Values estimated by a neural network for materials that may not exist (not simulated directly):

Task: estimate the ML-r²SCAN+rVV10 result for monoclinic La2In3ON5 (P2_1/m).
Answer: effective mass of a hole (m*h) 1.61 m_e

Task: estimate the ML-r²SCAN+rVV10 result for orthorhombic BiSb3S6 (Pmc2_1).
Answer: effective mass of a hole (m*h) 1.53 m_e

Q: What does ML-r²SCAN+rVV10 give for tetragonal Cd2BeTe3 (P4_2/mnm)?
A: The effective mass of a hole (m*h) is 0.59 m_e.

Task: estimate the ML-r²SCAN+rVV10 result for tetragonal BaAu2F4 (I4/mmm).
Answer: effective mass of a hole (m*h) 2.10 m_e

Task: estimate the ML-r²SCAN+rVV10 result for W18MoNS34 (P3m1).
Answer: effective mass of a hole (m*h) 1.41 m_e

Q: What does ML-DFT-r2SCAN give for Na3(B12H12)F (R-3m)?
A: The effective mass of a hole (m*h) is 3.5 m_e.

Q: What does ML-DFT-r2SCAN give for RbKS (Pnma)?
A: The effective mass of a hole (m*h) is 4.3 m_e.

Q: What does ML-r²SCAN+rVV10 give for monoclinic K3In2ScTe6 (C2/m)?
A: The effective mass of a hole (m*h) is 0.65 m_e.

Q: What does ML-r²SCAN+rVV10 give for LiGeO2F (C2/m)?
A: The effective mass of a hole (m*h) is 3.4 m_e.

Task: estimate the ML-r²SCAN+rVV10 result for monoclinic Mn18H10Br2N2O2S (C2/c).
Answer: effective mass of a hole (m*h) 5.7 m_e

Task: estimate the ML-r²SCAN+rVV10 result for monoclinic GaRhS3 (P2_1/m).
Answer: effective mass of a hole (m*h) 1.62 m_e

Q: What does ML-r²SCAN+U give for SrZn3(CO3)4 (R3)?
A: The effective mass of a hole (m*h) is 4.2 m_e.

Q: What does ML-r²SCAN+rVV10 give for monoclinic Cu2TcCl6 (P2_1/c)?
A: The effective mass of a hole (m*h) is 7.9 m_e.

Task: estimate the ML-r²SCAN+U result for orthorhombic SrVF4 (Cmcm).
Answer: effective mass of a hole (m*h) 23.4 m_e

Task: estimate the ML-r²SCAN+U+rVV10 result for orthorhombic In2VBr4 (Pbam).
Answer: effective mass of a hole (m*h) 1.90 m_e

Task: estimate the ML-r²SCAN+rVV10 result for monoclinic Li3Y5In6Cl24 (P2_1/c).
Answer: effective mass of a hole (m*h) 5.1 m_e

Q: What does ML-r²SCAN+U give for monoclinic CoAl2F9 (C2/m)?
A: The effective mass of a hole (m*h) is 10.6 m_e.

Task: estimate the ML-r²SCAN+U result for Ba2Ni3F10 (Cmmm).
Answer: effective mass of a hole (m*h) 14.3 m_e

Q: What does ML-DFT-r2SCAN give for orthorhombic Ag2BeSnO4 (Pca2_1)?
A: The effective mass of a hole (m*h) is 3.4 m_e.

Task: estimate the ML-DFT-r2SCAN result for tetragonal Ag2CdO4 (I4_1/amd).
Answer: effective mass of a hole (m*h) 2.78 m_e

Task: estimate the ML-r²SCAN+rVV10 result for tetragonal BaNd2S4 (I-42d).
Answer: effective mass of a hole (m*h) 1.19 m_e

Task: estimate the ML-r²SCAN+rVV10 result for triclinic Ge3TeH12C3O4 (P-1).
Answer: effective mass of a hole (m*h) 4.0 m_e

Q: What does ML-DFT-r2SCAN give for KLiPu2S4 (Cmcm)?
A: The effective mass of a hole (m*h) is 2.27 m_e.

Q: What does ML-DFT-r2SCAN give for RbSrScAgF7 (P4/n)?
A: The effective mass of a hole (m*h) is 12.4 m_e.